Surrogate-model predictions

Compound & Symmetry & Case & Functional & Result \\
\hline
wurtzite GaN & - & Mn in place of one Ga atom next to Ta substituting for Ga & ML-estimated HSE06 & binding energy (positive if they attract) (Fermi level at the conduction band's bottom) 0.67 eV \\
InGaZnO4 & P2/m & substitutional P on the O sublattice beside Ge in place of one In atom, an ordered alloy & surrogate HSE06 & reaction energy gain for Ge_In(+1) + P_O(0) → Ge_In–P_O(+1) 0.48 eV \\
4H-SiC & - & fluorine atom occupying a carbon site paired with a nickel atom at an interstitial site & surrogate HSE06 & Fermi-level-dependent binding energy at the conduction band's bottom 2.14 eV \\
HfZrO4 & Pc & Al atom occupying a Hf site next to Si on the Zr site, an ordered alloy & ML-HSE06 & fixed-charge binding energy for Al_Hf(-1) + Si_Zr(-2) → Al_Hf–Si_Zr(-3) 0.1 eV \\
rhombohedral LaAlO3 & - & single Mo atom replacing Al directly beside substitutional W on the La site & ML-predicted HSE06 & binding energy (attraction positive) for Mo_Al(+2) + W_La(+2) → Mo_Al–W_La(+4) -0.13 eV \\
α-Al2O3 & - & F interstitial beside a N_O substitution & ML-HSE06 & binding energy evaluated at the conduction band's bottom -0.35 eV \\
monoclinic HfO2 & - & Ti-on-Hf substitution and one Nb atom in place of a host Hf atom side by side & ML-predicted HSE06 & binding energy associated with Nb_Hf(0) + Ti_Hf(-1) → Nb_Hf–Ti_Hf(-1) 0.09 eV \\
bulk hexagonal BN & - & complex of C on the N site and Ga at a B site & ML-estimated HSE06 & binding energy (positive if they attract) (between neutral defects) 0.01 eV \\